tetragonal CuGe₅Ir₄ (#123) by ML-r²SCAN -> shear modulus 51 GPa